Neural-network predictions for real and hypothetical materials

We ran ML-r²SCAN with HSE06 band edges on a gallium self-interstitial (Ga$_{i}$) in Ga$_{2}$Sr$_{3}$P$_{4}$ (C2/c, No. 15) (remark: further charges may be stable) and found that its (0/1−) level relative to the valence band maximum is 1.40 eV.
When VSb$_{2}$O$_{6}$ (P$\bar{3}$1m, No. 162) is calculated with ML-r²SCAN+U, the G is 77 GPa.
When RhSi(100) on top of cubic TaN(100) is calculated with ML-r²SCAN+rVV10 (remark: this method failed a lab check), the work of separation per unit area is 2.35 J m-2.
We ran ML-HSE06 on amorphous Ge$_{17}$Sb$_{18}$Te$_{56}$S$_{9}$ (at.%) (remark: a learned potential made the glass) and found that its predicted energy gap excluding band tails is 1.35 eV.
We ran ML-r²SCAN on the CaW–a-HfSiO$_{4}$ interface (remark: a learned potential made the glass) and found that its W$_{sep}$ (unrelaxed) is 2.45 J m-2.
We ran ML-r²SCAN with HSE06 band edges on ZrOs/c-BN(001) (remark: this method failed a lab check) and found that its n-type barrier height is 3.35 eV.
When Nb$_{6}$Ta$_{4}$Hf$_{7}$C$_{4}$N$_{13}$ (Pm, No. 6) is calculated with ML-r²SCAN, the predicted VBM–CBM gap is 0.00 eV.
When Na$_{9}$O$_{7}$P (I4/m, No. 87) is calculated with ML-HSE06, the electronic dielectric constant is 2.42.
When LuN(100) covered by CaI$_{2}$(0001), fit 2 is calculated with ML-r²SCAN+rVV10 with HSE06 band edges, the valence band offset (CaI$_{2}$ relative to LuN) is -3.25 eV.
When hexagonal CuAlO$_{2}$(10$\bar{1}$0) contacted by NbGa$_{3}$(112) is calculated with ML-r²SCAN+rVV10 with HSE06 band edges (remark: this method failed a lab check), the n-type barrier height is 1.41 eV.
When the Ta$_{3}$Ba–a-HfO$_{2}$ interface is calculated with ML-r²SCAN (remark: a learned potential made the glass; this method failed a lab check), the effective work function (EWF) is 3.28 eV.
When Fe$_{2}$LuSi$_{2}$ (Pbcm, No. 57) is calculated with ML-r²SCAN, quasi-harmonic to first order, the mean linear thermal expansion coefficient at room temperature from r2SCAN is 9.1 ppm/°C.
We ran ML-HSE06 + SOC on In0.375Ga0.625As/AlAs0.4375Sb0.5625 on InAs(001) (remark: this method failed a lab check) and found that its valence band offset (In$_{0.375}$Ga$_{0.625}$As relative to AlAs$_{0.4375}$Sb$_{0.5625}$) is 0.19 eV.
When yttrium vacancy hopping in yttrium orthovanadate (YVO$_{4}$) (I4$_{1}$/a, No. 88) (ion charge: 3, path: the easiest) is calculated with ML-HSE06 on a learned potential's paths, the E$_{mig}$ is 2.81 eV.
When Ru$_{6}$Cd$_{6}$Zr$_{3}$CaO$_{30}$ (P1, No. 1) is calculated with ML-PBEsol+U (remark: without LO-TO splitting), the highest optical phonon frequency at Γ is 793 cm^-1.
When InAlTi$_{5}$Si$_{2}$ (Cmcm, No. 63) is calculated with ML-r²SCAN, the predicted VBM–CBM gap is 0.00 eV.